Estimated by a model fitted to DFT

[ML-r²SCAN+rVV10] I4/mmm La2BiO2(101) on C2/c BiO2(100) (remark: this method failed a lab check: work of separation): W_sep = 2 J/m²